These notes report only estimates from a machine-learned model of what the named methods would give, not calculations or measurements. Some random noise has been added.

For a pair of adjacent defects in SiGe, ordered as zinc blende (the real alloy is random) comprising C at an interstitial site and Be on the Ge sublattice, surrogate HSE06 gives the pair binding energy (neutral charge states, negative if unbound) as about 2.37 eV.
Entry for GeO2 (P42/mnm) with one Ga atom in place of a host Ge atom sitting right next to Bi on the O sublattice (remark: all defects neutral): surrogate HSE06 defect-pair binding energy = 2.9 eV.
Property: pairing energy (isolated neutral defects minus neutral pair, positive if bound); system: the nearest-neighbour pair of a substitutional W atom and substitutional Mg on the Si site in Si; surrogate HSE06 value: about 1.35 eV.
Estimated energy of segregation (dopant at the optimal interface site minus dopant in the semiconductor) for Bi occupying one Si site at the plane of contact between RhGa (relaxed from COD 1540930) and Si(111) (remark: an idealized interface) (surrogate r2SCAN): about -1.2 eV.
System: the Y3Si5/Ge(001) heterointerface hosting an extra Al atom between lattice sites (remark: an idealized interface); functional: surrogate r2SCAN; minimum segregation energy (interface minus semiconductor interior, at the most favourable site): -3.17 eV.
The surrogate HSE06 functional places the neutral-interstitial binding energy for an extra Na atom between lattice sites trapped by a single In4V defect in germanium at about 1.0 eV.
Surrogate r2SCAN predicts the dopant segregation energy for one F atom in an interstitial position placed at the ZrGe-on-Si(111) interface (remark: an idealized interface) to be -1.8 eV.
The table lists the surrogate HSE06 pairwise binding energy for a defect pair in Ge with substitutional Ni on the Ge site next to a substitutional Na atom (remark: all defects neutral) as about 1.0 eV.
Using surrogate r2SCAN, we find that the relaxed interfacial work of separation for an overlayer of Sr(111) on Al-ended 211 MAX-type V2AlC(0001) with 13.1 Cr atoms per square nanometre at the buried interface (remark: not checked against measurements) is 1.8 J/m2.
Within the surrogate r2SCAN approximation, the dopant segregation energy (positive if the dopant prefers the semiconductor interior to every interface site) for the Zn_Si substitutional defect at the plane of contact between Sn (white tin) and Si(001) (remark: an idealized interface) takes the value about -2.05 eV.
In the surrogate r2SCAN description of Zn occupying one Ge site at the interface of Ge(001) with an overlayer of VSi2 (remark: an idealized interface), the best-site segregation energy (interface minus semiconductor interior) is -0.78 eV.
The surrogate HSE06 number for the binding energy of interstitial Hf immediately neighbouring the C interstitial in In2O3 (remark: all defects neutral) is 0.6 eV.
